Formula  Functional  Density [g/cm³]
a-GeSbTe (atomic ratio Ge:Sb:Te = 22:22:56)  an ML model of a learned potential  5.80
amorphous Al80Sr15Mg5 oxide  an ML model of a learned potential  3.18
a-La–Si–Al–O–N (29.1 at.% La, 9.7 at.% Si, 3.4 at.% Al, 37 at.% O and 20.8 at.% N)  an ML model of a learned potential  5.44
a-Ta–Si–O–N (16.8 at.% Ta, 16.2 at.% Si, 52.3 at.% O and 14.7 at.% N)  an ML model of a learned potential  5.05